In place of calculations or measurements, all entries below give a machine-learned model's estimate of what the named method would yield. Some random noise has been added.

Estimated r2SCAN predicts the work of separation for CuAu(101) on 4H-type silicon carbide (10-10) with H impurities at 4.0e14 cm⁻² where the two meet (remark: not checked against measurements) to be about 0.9 J/m^2.
Note on the interface between titanium nitride (001) and yttrium tantalate (010) containing 2.5 atoms of N per square nanometre (remark: this method failed a lab check: a work of adhesion's change between two substrates): relaxed interfacial work of separation with estimated r2SCAN+rVV10 is about 1.2 J/m^2.
For the silver(001)-on-dimolybdenum carbide (111) interface carrying 4.1 B atoms per square nanometre (remark: this method has passed no lab check, and failed one on pairs that react), estimated r2SCAN+rVV10 gives the relaxed work of adhesion as about 2.3 J/m^2.
The short answer is that the estimated r2SCAN+rVV10 film-substrate work of separation (including relaxation, with the impurity remaining on the surface where it is more stable) for platinum(111)/Pt-terminated PtCoO$_{2}$(0001) with 0.57 ML of F between film and substrate (remark: this method has passed no lab check, and failed one on pairs that react) is about 1.86 J/m^2.
The estimated r2SCAN functional places the relaxed separation work (lower of the values for leaving the impurity on the film or on the substrate) for the ruthenium(0001)/baddeleyite-type hafnium oxide (001) stack with 5.1e14 N atoms per square centimetre between the layers (remark: not checked against measurements) at 1.02 J/m^2.
At the estimated r2SCAN level, the work of adhesion (energy per area to part the interface into relaxed surfaces, leaving the impurity where the energy is lower) for titanium nitride (001) on aluminum fluoride (01-12) with 6.2 atoms/nm² of P between them (remark: not checked against measurements) is 0.24 J/m^2.
If you need the relaxed separation work for rhodium(111) deposited over an amount of B equivalent to 0.41 ML on tungsten trioxide (010) (remark: not checked against measurements), estimated r2SCAN gives 1.1 J/m^2.
We report the estimated r2SCAN+rVV10 relaxed work of adhesion for the lithium(110)-on-zinc oxide (10-10) interface carrying Ti at 13.9 atoms per nm² (remark: this method failed a lab check: a work of adhesion's change between two substrates) as 1.6 J/m^2.
Our estimated r2SCAN estimate of the separation energy per unit area (after relaxation, impurity kept on the side that minimizes the energy) for the interface between nickel monoaluminide (110) and scandium oxide (110) containing Mg at an areal density of 7.3 nm^-2 (remark: not checked against measurements) is 1.3 J/m^2.
This section concerns the tungsten(110)/SrO-terminated strontium titanate (001) interface with 13.2 O atoms per square nanometre (remark: this method failed a lab check: a work of adhesion's change between two substrates), whose relaxed separation work (lower of the values for leaving the impurity on the film or on the substrate) in estimated r2SCAN+rVV10 is about 1.03 J/m^2.
